Estimates for ideal, clean interfaces

[estimated r2SCAN+rVV10] I4/mcm CoSn2(110) on a F-43m AlSb(100) substrate (remark: this method failed a lab check: work of separation): work of separation = 1.85 J/m²
[estimated r2SCAN+rVV10] Fm-3m NbC(100) on a Pmmn Ag3Sn(100) substrate: work of separation = 1.28 J/m²